1. BiFe2InO6 [R3]: ML-r²SCAN+U (remark: without LO-TO splitting) top optical phonon 633 cm⁻¹